Estimates, from a fitted model

# ML-estimated Young modulus [GPa]; ML-estimated thermal conductivity [W/m·K]; ML-estimated volume per atom [Å³]; ML-estimated compression modulus [GPa]; ML-estimated point of fusion [K]
Ti₄Zn₃BaO₁₂: 210 2.09 11.04 160 1661
Ag₃Te: 49 7.1 20.7 65 1047
Ca₀.₉₄Sr₀.₀₆Co₁.₈₈As₂: 110 14.6 16.68 66 1420
Hf₀.₆₇Nb₀.₃₃Ti₀.₉₄: 90 15.7 19.38 100 1767
Ti₀.₅₄Ta₀.₂₂V₀.₂₄C₀.₉B₀.₁: 430 20.5 10.44 250 2764
Ti₀.₄₆W₀.₅₄C: 518 33.4 10.16 340 3114
Ti₀.₉₄Hf₀.₀₆N: 460 49.5 9.76 300 3039
Zr₀.₆Ti₀.₄B₂: 539 104 9.51 240 3375
Ti₀.₃₈V₀.₆₂: 80 14.6 15.27 130 1700
Hf₂BC₀.₇₃O₀.₂₇: 370 30.4 12.87 220 3079
Ta₄Cs₂O₁₁: 150 2.03 15.62 110 1919
SmFe7.5Ga4.5 (space group Immm): 170 8.7 14.17 120 1428
Ce₆Ca₃Ba₂Te₁₄: 54 0.79 34.2 40 1677
cubic cobalt monocarbide (CoC) (space group Fm3̄m, #225): 320 16.9 8.10 280 1658
AlV₂N: 290 27.9 11.56 180 2094
Ta₀.₉₅V₀.₀₅C: 513 37.5 10.96 340 3805
CNb0.83Ti0.17: 500 40.4 10.88 290 3475
Ti₀.₇W₀.₃C: 519 26.5 10.26 290 3102
BaTl2O4: 90 1.80 15.74 110 1385
Ga₂ZnNd₂O₇: 170 3.27 12.54 150 1812
Fe₆Ba₃H₂S₁₃: 48 1.90 21.6 40 1184
Ti2AlC0.74N0.26: 280 30.1 13.61 150 2244
PBe₁₂: 290 57 8.64 120 1777
Nb0.7V0.3Si2: 350 18.9 14.02 180 2085
Cr₂Ce₂SrTe₇: 59 0.73 29.6 49 1388
InPt₂Sb₂Zn: 90 24.1 21.2 110 1220
Zn0.1Ga0.9: 73 44.1 18.47 59 391
Sr₀.₉₅Eu₀.₀₅: 14 12.0 55.4 12 958
tetragonal PtSi₂ (space group I4/mmm, #139): 180 30.9 15.40 170 1432
AlN0.95Li0.05: 290 41.1 10.55 200 2575
Hf0.87Zr0.13NbTaTiVC5: 460 14.4 10.99 260 2918
AlRh₂C: 230 25.9 11.89 220 1818